At the ML-r²SCAN+D4 level, monoclinic S50Ti3W21Zr3 (C2/m, no. 12) shows a modulus of rigidity (G) of 36.3 GPa. According to ML-r²SCAN+rVV10 with HSE06 band edges, ScSe(100) deposited on Sr4As2O(001) (remark: this method failed a lab check) has a Φ_Bn of 0.17 eV.